Estimated by a model fitted to DFT

| Formula | Theory | Remark | Work of separation [J m-2] |
|---|---|---|---|
| cubic BeS (100) grown on trigonal Pr2O2S (0001) | ML-predicted r²SCAN+rVV10 | - | 1.44 |
| Fd-3m MgCu2(111) on P63/mmc TaS2(0001) | ML-predicted r²SCAN+rVV10 | - | 1.93 |
| hexagonal Sm (0001) grown on monoclinic Ir4Si5 (10-1) | ML-predicted r²SCAN+rVV10 | - | 3.63 |
| L12 HfIr3 (100) grown on cubic LaMg (111) | ML-predicted r²SCAN+rVV10 | - | 4.22 |
| bcc Na (100) grown on hexagonal TaSi2 (0001) | ML-predicted r²SCAN+rVV10 | - | 1.05 |
| AgMg (110) in contact with AlF3 (01−12) | ML-predicted r²SCAN+rVV10 | this method failed a lab check: a work of adhesion's change between two substrates | 0.61 |
| P4/mmm NbRu(110) on I41/amd Sn(110) | ML-predicted r²SCAN+rVV10 | - | 2.99 |
| cubic TiIr3 (100) grown on fcc Al (110) | ML-predicted r²SCAN+rVV10 | - | 5.72 |
| Fm-3m Cs2TeBr6(111) on P3121 BaZnO2(10-10) | ML-predicted r²SCAN+rVV10 | - | 0.41 |
| orthorhombic Pt3Ge2 (100) grown on hexagonal Ru7B3 (10-10) | ML-predicted r²SCAN+rVV10 | - | 3.65 |
| Pnnm PtGe2(110) on P6/mmm AlB2(10-12) | ML-predicted r²SCAN+rVV10 | - | 1.96 |
| fcc Ag (111) grown on cubic GeTe (110) | ML-predicted r²SCAN+rVV10 | this method failed a lab check: work of separation | 0.98 |